| Formula | Symmetry | System | Theory | E$_{vac}$ − E$_{VBM}$ [eV] |
|---|---|---|---|---|
| NaBe$_{2}$BO$_{3}$F$_{2}$ | R32 | (10$\bar{1}$1) surface, from the bulk band edges | ML-r²SCAN | 8.2 |
| Ni(OH)F | Pnma | (101) surface, from the bulk band edges | ML-r2SCAN+U+rVV10 | 6.1 |
| K2CaCoF6 | P2/m | (10-1) surface, from the bulk band edges | ML-r2SCAN+U+rVV10 | 5.6 |
| Bi$_{2}$Ca$_{4}$O$_{9}$ | R32 | (0001) surface, from the bulk band edges | ML-HSE06 | 5.3 |
| V$_{2}$BeO$_{6}$ | C2/c | (010) surface, from the bulk band edges | ML-HSE06 | 10.0 |
| TiNi$_{3}$O$_{5}$ | P6$_{3}$/mmc | (10$\bar{1}$0) surface, from the bulk band edges | ML-HSE06 | 6.2 |
| Cd$_{3}$ZnS$_{4}$ | P$\bar{4}$3m | (100) surface, from the bulk band edges | ML-HSE06 | 6.2 |
| Sc$_{2}$SrO$_{4}$ | P2$_{1}$/c | (001) surface, from the bulk band edges | ML-HSE06 | 6.3 |